Machine-learning estimates, not calculations

PrMg(110) on SiC(110) [F-43m] by ML-r2SCAN+rVV10 (remark: this method failed a lab check: work of separation) -> work of separation W<sub>sep</sub> 3.1 J/m²
NiAs(10-10) on LaSb<sub>5</sub>O<sub>12</sub>(10-14) by ML-r2SCAN+rVV10 (remark: this method failed a lab check: work of separation) -> work of separation W<sub>sep</sub> 1 J/m²
AgBr(100) on InGaO<sub>3</sub>(11-20) by ML-r2SCAN+rVV10 -> work of separation W<sub>sep</sub> 1 J/m²
ThNi<sub>2</sub>(10-11) on ScSi(111) by ML-r2SCAN+rVV10 -> work of separation W<sub>sep</sub> 2.7 J/m²
film of TiAl(101) on CoSi<sub>2</sub>(110) (fluorite type) by ML-r2SCAN+rVV10 (remark: this method has passed no lab check, and failed one on pairs that react) -> work of separation W<sub>sep</sub> 3.6 J/m²
Zr(10-10) on BaBr<sub>2</sub>(001) by ML-r2SCAN+rVV10 (remark: this method failed a lab check: work of separation) -> work of separation W<sub>sep</sub> 1 J/m²
Fd-3m ScNi2(100) on P4/nmm Ta2Se(001) by ML-r2SCAN+rVV10 -> work of separation W<sub>sep</sub> 1.7 J/m²
Cs2PtCl6(110) [Fm-3m]/InSe(0001) [R3m] interface by ML-r2SCAN+rVV10 -> work of separation W<sub>sep</sub> 0.2 J/m²
TlSbTe<sub>2</sub>(10-14) on K<sub>2</sub>O(110) by ML-r2SCAN+rVV10 -> work of separation W<sub>sep</sub> 0.7 J/m²
Fm-3m DyH2(110) on R-3m Pt2Te3(0001) by ML-r2SCAN+rVV10 -> work of separation W<sub>sep</sub> 1.2 J/m²
Pnma SrH2(100) on I-42d CaGeN2(110) by ML-r2SCAN+rVV10 -> work of separation W<sub>sep</sub> 1.3 J/m²
Fm-3m Pt(110) on Fd-3m C(110) by ML-r2SCAN+rVV10 (remark: this method failed a lab check: work of separation) -> work of separation W<sub>sep</sub> 4.5 J/m²
Cu(110) on TlAlF<sub>4</sub>(001) by ML-r2SCAN+rVV10 (remark: this method failed a lab check: work of separation) -> work of separation W<sub>sep</sub> 0.4 J/m²
PbS(110) on BaHCl(001) by ML-r2SCAN+rVV10 -> work of separation W<sub>sep</sub> 0.3 J/m²
Cu(100) on BeTe(111)B by ML-r2SCAN+rVV10 (remark: this method failed a lab check: work of separation) -> work of separation W<sub>sep</sub> 1.4 J/m²
Fd-3m LuIr2(100) on P42/n Zr3Si(110) by ML-r2SCAN+rVV10 -> work of separation W<sub>sep</sub> 4.4 J/m²
Ti<sub>2</sub>GaN(0001) on In<sub>2</sub>Ge<sub>2</sub>O<sub>7</sub>(111) by ML-r2SCAN+rVV10 (remark: this method failed a lab check: work of separation) -> work of separation W<sub>sep</sub> 4.6 J/m²
MgAl<sub>2</sub>O<sub>4</sub>(111) on K<sub>2</sub>SO<sub>4</sub>(100) by ML-r2SCAN+rVV10 -> work of separation W<sub>sep</sub> 1.6 J/m²
Ti<sub>5</sub>Al<sub>2</sub>C<sub>3</sub>(0001) on Ge<sub>4</sub>As<sub>2</sub>Te<sub>7</sub>(0001) by ML-r2SCAN+rVV10 (remark: this method failed a lab check: work of separation) -> work of separation W<sub>sep</sub> 2.5 J/m²
Sn(100) on Ta2Si(112) (CuAl2 structure) by ML-r2SCAN+rVV10 (remark: this method has passed no lab check, and failed one on pairs that react) -> work of separation W<sub>sep</sub> 2.4 J/m²
Cu(111) on Ir<sub>2</sub>Si(010) by ML-r2SCAN+rVV10 -> work of separation W<sub>sep</sub> 3.7 J/m²
P4/nmm BiOF(001) on R-3m CaCN2(01-12) by ML-r2SCAN+rVV10 -> work of separation W<sub>sep</sub> 0.7 J/m²
Ti<sub>5</sub>Si<sub>3</sub>(10-10) on Tc(10-10) by ML-r2SCAN+rVV10 -> work of separation W<sub>sep</sub> 4.8 J/m²
AcH<sub>2</sub>(111) on LiPd(10-10) by ML-r2SCAN+rVV10 -> work of separation W<sub>sep</sub> 2.3 J/m²
Cu(111) on InGaP<sub>2</sub>(100) [zincblende (110)] by ML-r2SCAN+rVV10 (remark: this method failed a lab check: work of separation) -> work of separation W<sub>sep</sub> 1.8 J/m²
P-6m2 TaN(10-10) on Fm-3m Co2FeAl(111) by ML-r2SCAN+rVV10 -> work of separation W<sub>sep</sub> 2.7 J/m²
Fd-3m MgAl2O4(100) on I4/mmm Sr3Ti2O7(001) by ML-r2SCAN+rVV10 -> work of separation W<sub>sep</sub> 1.8 J/m²
PtSn<sub>2</sub>(110) on CuAlSe<sub>2</sub>(110) by ML-r2SCAN+rVV10 (remark: this method failed a lab check: work of separation) -> work of separation W<sub>sep</sub> 0.6 J/m²
CaTi<sub>2</sub>O<sub>4</sub>(010) on Zr<sub>3</sub>AlN(010) by ML-r2SCAN+rVV10 -> work of separation W<sub>sep</sub> 3.1 J/m²
NbO(100) on YPt<sub>2</sub>(100) by ML-r2SCAN+rVV10 -> work of separation W<sub>sep</sub> 3.5 J/m²
Cmcm LaRh(010) on Fm-3m Cs2PtCl6(110) by ML-r2SCAN+rVV10 (remark: this method failed a lab check: work of separation) -> work of separation W<sub>sep</sub> 1.3 J/m²
NdTe(100) on SrY<sub>2</sub>O<sub>4</sub>(001) by ML-r2SCAN+rVV10 (remark: this method failed a lab check: work of separation) -> work of separation W<sub>sep</sub> 0.9 J/m²